Predictions of a model fitted to DFT for possibly hypothetical materials (not simulated directly)

When Cs2PC2N7O4 in P-1 is calculated with ML-DFT-r2SCAN, the hole mass is 25.3 m_e.
We ran ML-HSE06 with spin-orbit coupling where it matters, averaged at 300 K, over all directions on SrMn2P2 in I4/mmm and found that its mean hole mass in HSE06 is 0.87 mₑ.
We ran ML-r2SCAN+rVV10 on BiMnSe2Cl in C2/m and found that its hole mass is 1.07 m_e.
We ran ML-DFT-r2SCAN on Cs2Pb(PO4)2 in P-3m1 and found that its hole mass is 5.2 m_e.
We ran ML-r2SCAN+rVV10 on Bi3TmSe6 in Cmc21 and found that its hole mass is 1.01 m_e.
When Tl2TeBr2Cl4 in P1 is calculated with ML-r2SCAN+rVV10, the hole mass is 1.92 m_e.
We ran ML-r2SCAN+rVV10 on GaBiI3Br3 in P-1 and found that its hole mass is 3.20 m_e.
When Ba3OSe2 in C2/c is calculated with ML-DFT-r2SCAN, the hole mass is 1.98 m_e.
We ran ML-r2SCAN+rVV10 on K2AgAsCl6 in R-3 and found that its hole mass is 0.54 m_e.
We ran ML-DFT-r2SCAN on LiScNpS4 in Imma and found that its hole mass is 3.6 m_e.
We ran ML-r2SCAN+rVV10 on C10H6N2S3 in P21 and found that its hole mass is 5.7 m_e.
We ran ML-HSE06 with spin-orbit coupling where it matters, averaged at 300 K, over all directions on ordered BeTe0.5S0.5 in I-42d and found that its mean hole mass in HSE06 is 0.54 mₑ.
When CuRuO(SiO4) in P-1 is calculated with ML-DFT-r2SCAN, the hole mass is 3.17 m_e.
We ran ML-DFT-r2SCAN on Ca4Al6O12(SO4) in I-43m and found that its hole mass is 10.6 m_e.
We ran ML-r2SCAN+rVV10 on SrSiAg10Te7Se in P-1 and found that its hole mass is 0.61 m_e.
When ordered NaIn0.75Ga0.25O2 in R-3m is calculated with ML-DFT-r2SCAN, the hole mass is 3.3 m_e.
We ran ML-DFT-r2SCAN on Ba2LaF7 in Cm and found that its hole mass is 10.4 m_e.
We ran ML-r2SCAN+U on ZnGa2AsO6 in R3 and found that its hole mass is 3.4 m_e.
We ran ML-r2SCAN+rVV10 on As8H14S4 in P-1 and found that its hole mass is 2.02 m_e.
We ran ML-r2SCAN+rVV10 on Se22H20F12HgN4Ta2 in P-1 and found that its hole mass is 4.9 m_e.
When LiCa2IBr2ClF in P-1 is calculated with ML-r2SCAN+rVV10, the hole mass is 2.46 m_e.
When ErTeF in R-3m is calculated with ML-DFT-r2SCAN, the hole mass is 0.56 m_e.
When YNbF6 in R-3m is calculated with ML-DFT-r2SCAN, the hole mass is 10.6 m_e.
We ran ML-r2SCAN+rVV10 on Ge2SiO6 in C2/c and found that its hole mass is 4.8 m_e.
We ran ML-r2SCAN+rVV10 on Lu2SeO2 in Immm and found that its hole mass is 0.69 m_e.
When FrGdZnSe3 in Cmcm is calculated with ML-r2SCAN+rVV10, the hole mass is 0.82 m_e.
We ran ML-DFT-r2SCAN on BiPdSbO6 in P312 and found that its hole mass is 1.40 m_e.
When KLaSiS4 in P21/m is calculated with ML-r2SCAN+rVV10, the hole mass is 1.08 m_e.
We ran ML-r2SCAN+rVV10 on Al2HfS5 in R3m and found that its hole mass is 0.98 m_e.
When AlMnPSe4 in P-1 is calculated with ML-r2SCAN+U, the hole mass is 2.03 m_e.
When Li2CaBr4 in I-4 is calculated with ML-r2SCAN+rVV10, the hole mass is 2.40 m_e.
When K2Be2Si3O9 in P21/c is calculated with ML-DFT-r2SCAN, the hole mass is 10.7 m_e.